Predictions of a model fitted to DFT for possibly hypothetical materials (not first-principles results):

| Compound | Symmetry | Method | Reflectance below the gap |
|---|---|---|---|
| Ba7Zr(BO3)6 | R-3, rhombohedral | ML-DFT (r2SCAN) | 0.078 |
| Tb3Pr9Au2O21 | R-3c | ML-hybrid DFT (HSE06) | 0.118 |
| CaZnOS | Cmc21, orthorhombic | ML-DFT (r2SCAN) | 0.124 |
| Rb2CsBP2 | Pm, monoclinic | ML-hybrid DFT (HSE06) | 0.106 |
| YAl(BO3)2 | P1, triclinic | ML-DFT (r2SCAN) | 0.080 |
| LaHfTiCrF14 | P21, monoclinic | ML-hybrid DFT (HSE06) | 0.0428 |
| ZnW2O7 | P21, monoclinic | ML-DFT (r2SCAN) | 0.122 |
| Y6Al2SiSe14 | P3, trigonal | ML-DFT (r2SCAN) | 0.215 |